ML-r²SCAN predicts that Mg4NbPd5 (P4/mmm) has a sunlight absorbed by an opaque piece of 31.6 %. ML-r²SCAN predicts that LaTeB (Cmce) has a sunlight absorbed by an opaque piece of 63.5 %.